{"formula": "amorphous Ge46O54", "xc": "an ML model of a learned potential", "ρ_mass [g/cc]": 3.96}
{"formula": "glassy silicon aluminum tantalum oxynitride (Al/(Si+Al+Ta) = 0.19, Ta/(Si+Al+Ta) = 0.06, N/(N+O) = 0.13)", "xc": "an ML model of a learned potential", "ρ_mass [g/cc]": 2.76}
{"formula": "glassy aluminum silicon yttrium oxynitride (Si/(Al+Si+Y) = 0.24, Y/(Al+Si+Y) = 0.14, N/(N+O) = 0.06)", "xc": "an ML model of a learned potential", "ρ_mass [g/cc]": 3.16}
{"formula": "glassy silicon lanthanum scandium oxynitride (La/(Si+La+Sc) = 0.32, Sc/(Si+La+Sc) = 0.28, N/(N+O) = 0.3)", "xc": "an ML model of a learned potential", "ρ_mass [g/cc]": 4.45}